Neural-network predictions.

## MgPd2P2 (space group I4/mmm), (101) surface
ML-r2SCAN+rVV10 results
electron work function: 4.16 eV

## Si0.4375Ge0.5625/Si0.78125Ge0.21875 on Si0.75Ge0.25(001)
ML-HSE06 + SOC results
remark: this method failed a lab check
conduction-band offset (second layer minus the first layer): -0.18 eV

## MnCu₃ (space group Pmmn), migration of the copper vacancy, path: the easiest
ML-r2SCAN on a learned potential's paths results
migration barrier: 0.66 eV

## GeS₂ (germanium(IV) sulfide) (space group P3₁21)
ML-r2SCAN meta-GGA results
shear modulus μ: 14.7 GPa

## HgPb₂S₃ (space group Cc)
ML-r2SCAN meta-GGA results
remark: without LO-TO splitting
maximum zone-center phonon frequency (no LO-TO splitting): 283 cm⁻¹

## ScTeSi4 (space group C2/m), (310) surface
ML-r2SCAN+rVV10 results
electron work function: 4.52 eV

## Ni₃Nb₄(101̄1) surface (space group P6/mmm)
ML-r2SCAN meta-GGA results
DFT-r2SCAN OOH adsorption energy: 1.65 eV

## 4H-SiC channel with an amorphous Ca₀.₆Si₀.₄O₁.₄ dielectric
ML-r2SCAN with hybrid band edges results
remark: a learned potential made the glass; this method failed a lab check
conduction-band offset (insulator minus the semiconductor): 1.03 eV

## TiNiIr3W (space group P-1)
ML-r2SCAN meta-GGA results
estimated band gap: 0.00 eV

## MnSi contact to AlGaAs₂(001)
ML-r2SCAN meta-GGA results
areal energy density of the interface: 2.26 J/m2

## Cu₃Sc₂MgBa₂F₁₆ (space group C2/c)
ML-r2SCAN+U results
formation energy per atom: -3.39 eV per atom

## amorphous W63Si26Ti11
ML-r2SCAN meta-GGA results
remark: a learned potential made the glass
formation energy per atom: 0.06 eV per atom